At the ML-DFT (r2SCAN) level, Y$_{2}$Au$_{3}$Ge in No. 25 shows a bulk resistivity at room temperature of 38 μΩ·cm. At the ML-DFT (r2SCAN) level, NbAl$_{2}$GeC$_{3}$ in No. 10 shows a bulk resistivity at room temperature of 31 μΩ·cm. At the ML-DFT (r2SCAN) level, SiRh$_{3}$B in No. 221 shows a bulk resistivity at room temperature of 41 μΩ·cm. At the ML-DFT (PBEsol) level, Ti$_{2}$Bi$_{2}$N in No. 164 shows a bulk resistivity at room temperature of 25 μΩ·cm. At the ML-DFT (r2SCAN) level, VIn6WO12 in P-4 shows a bulk resistivity at room temperature of 52 μΩ·cm. According to ML-DFT (r2SCAN), CaSn3Bi6Sb2Pt7 in Cmcm has a bulk resistivity at room temperature of 42 μΩ·cm. At the ML-DFT (PBEsol) level, Fe$_{2}$MnSi in No. 40 shows a bulk resistivity at room temperature of 67 μΩ·cm. According to ML-DFT (r2SCAN), NdCoNiRu$_{2}$ in No. 62 has a bulk resistivity at room temperature of 61 μΩ·cm. According to ML-PBEsol + spin-orbit coupling, V2Ag3Pd3 in I-43m has a bulk resistivity at room temperature of 52 μΩ·cm. According to ML-DFT (r2SCAN), CaY$_{3}$Ir$_{8}$ in No. 160 has a bulk resistivity at room temperature of 98 μΩ·cm. At the ML-DFT (PBEsol) level, FeB2 in P6/mmm shows a bulk resistivity at room temperature of 33 μΩ·cm. According to ML-DFT (r2SCAN), LiRhCu$_{2}$ in No. 143 has a bulk resistivity at room temperature of 16 μΩ·cm.